Machine-learning estimates for real and hypothetical materials:

With ML-hybrid DFT (HSE06), we obtain for a strontium substitutional on silver (Sr_Ag) in kesterite-type Ag2ZnGeSe4 (remark: further charges may be stable) an E(+1/0) - E_VBM of 1.3 eV.
Calculations on a magnesium substitutional on copper (Mg_Cu) in NaCuZrS3 in Cmcm with ML-hybrid DFT (HSE06) (remark: further charges may be stable) yield an E(+1/0) - E_VBM of 1.4 eV.
With ML-hybrid DFT (HSE06), we obtain for Sr on K's site in K2PbSi3O9 in P63/m (remark: further charges may be stable) an E(+1/0) - E_VBM of 3.8 eV.
Calculations on Ge on P's site in LaSiP3 in P21/c with ML-DD-RSH-CAM (remark: further charges may be stable) yield an E(+1/0) - E_VBM of 0.1 eV.
Calculations on O vacancy in Ca2ZrTiSi2O10 in P-1 with ML-DD-RSH-CAM (remark: further charges may be stable) yield an E(+1/0) - E_VBM of 5.7 eV.
Calculations on the nitrogen self-interstitial (N_i) in NaBeN in P21/c with ML-r²SCAN with HSE06 band edges (remark: further charges may be stable) yield an E(+1/0) - E_VBM of 0.8 eV.
With ML-hybrid DFT (HSE06), we obtain for Gd on Zn's site in Zn2SnSe4 in I-4 (remark: further charges may be stable; 4f levels left out) an E(+1/0) - E_VBM of 1.7 eV.
Calculations on a tantalum vacancy (V_Ta) in Ta2NbO8 in P-1 with ML-r²SCAN with HSE06 band edges (remark: further charges may be stable) yield an E(+1/0) - E_VBM of 0.9 eV.
Calculations on an aluminum substitutional on beryllium (Al_Be) in MgBeZn2Te4 in P3m1 with ML-hybrid DFT (HSE06) (remark: further charges may be stable) yield an E(+1/0) - E_VBM of 2.1 eV.
With ML-DD-RSH-CAM, we obtain for the platinum self-interstitial (Pt_i) in GePt3O8 in P3221 (remark: further charges may be stable) an E(+1/0) - E_VBM of 2.6 eV.
With ML-r²SCAN with HSE06 band edges, we obtain for an iridium-on-scandium antisite defect (Ir_Sc) in ScIrO4 in P21/c (remark: further charges may be stable) an E(+1/0) - E_VBM of 1.0 eV.
Calculations on a tin substitutional on gallium (Sn_Ga) in gallium sesquioxide in Pbcn with ML-r²SCAN with HSE06 band edges (remark: further charges may be stable) yield an E(+1/0) - E_VBM of 4.3 eV.